According to ML-r2SCAN+rVV10 and r2SCAN, AsK (#19) has a hole Fröhlich parameter α<sub>h</sub> of 2.00.

At the ML-r²SCAN level, Lu<sub>2</sub>O<sub>12</sub>PaRa<sub>4</sub>Sb (#225) shows a hole Fröhlich parameter α<sub>h</sub> of 4.4.